Machine-learned estimates follow: all values approximate what the named method would give, and none is a calculation or measurement. Some random noise has been added.

System: a film of Cu(111) on M′-fergusonite-type YTaO<sub>4</sub>(010) with 4.7e14 atoms/cm² of magnesium at the interface (remark: this method failed a lab check: a work of adhesion's change between two substrates); functional: ML-estimated r2SCAN+rVV10; relaxed work of adhesion: about 1.0 J m⁻².
For reference, the ML-estimated HSE06 complex binding energy (neutral defects, positive means attraction) for S on Si's site next to interstitial Pd in zinc-blende SiGe (F-43m, an ordered alloy) is 0.66 eV.
Turning to an interface between Cr and SiGe(100) containing the C_i defect (remark: an idealized interface), the ML-estimated r2SCAN interface segregation energy amounts to -2.7 eV.
The ML-estimated HSE06 data give the binding energy (positive if they attract) (between neutral defects) for a vacancy of Zn next to Hf on Zn's site in InGaZnO4 (P2/m, an ordered alloy) as 4.3 eV.
At the ML-estimated HSE06 level, the association energy (energy released on pairing) for neutral defects for a Ni–Na defect pair (Ni$_\text{i}$–Na$_\text{Ge}$) in zincblende SiGe (F$\bar{4}$3m, alloy in an ordered configuration) is 2.4 eV.
For the Al(001)/rock salt-type VN(001) stack with carbon at 0.50 monolayer coverage between the layers (remark: not checked against measurements), we find the ML-estimated r2SCAN relaxed film-substrate work of separation to be 0.6 J m⁻².
For the relaxed work of adhesion of the In(101)-on-TaN-terminated ε-Fe2N-type Ta<sub>2</sub>N(11-21) interface carrying a sheet density of 9.8e14 oxygen atoms per cm² (remark: this method has passed no lab check, and failed one on pairs that react), ML-estimated r2SCAN+rVV10 yields 0.8 J m⁻².
ML-estimated HSE06 binding energy of the complex for neutral defects (> 0 is attractive) for a magnesium-for-germanium substitution neighboring a bromine-for-silicon substitution in zinc-blende SiGe (an ordered alloy): 3.13 eV.
According to ML-estimated HSE06, the binding energy (positive if they attract) (between neutral defects) for Ge on Si's site next to interstitial Fe in diamond cubic Si (Fd-3m) equals 0.2 eV.
Next is an extra nitrogen atom between lattice sites at the a-Nb<sub>0.9</sub>Ti<sub>0.1</sub>O<sub>2.45</sub>/SiGe(100) interface (remark: an idealized interface; a learned potential made the glass), where ML-estimated r2SCAN puts the best-site segregation energy at -1.73 eV.
For the Ba-Ti pair (Ba$_{Sn}$–Ti$_{i}$) in α-tin(II) oxide (P4/nmm), the ML-estimated HSE06 binding energy (positive if they attract) (between neutral defects) is 0.7 eV.
Here the pair binding energy for neutral defects (> 0 is attractive) for the Au–Pd complex (Au_Si–Pd_i) in Si is given by ML-estimated HSE06 as 1.2 eV.
Checked the ML-estimated r2SCAN segregation energy (final minus initial energy as the dopant leaves the semiconductor interior for the best interface site) for an extra nickel atom between lattice sites at the interface that Si(100) forms with a-CaO (remark: an idealized interface; a learned potential made the glass) and got -0.1 eV.
